Crystal & Space group & Method & Optical dielectric constant \\
\hline
BiSc3B4O12 & P-1 & ML-HSE06 hybrid DFT & 3.71 \\
K3LaBi2S6 & P-3m1 & ML-r2SCAN meta-GGA & 6.06 \\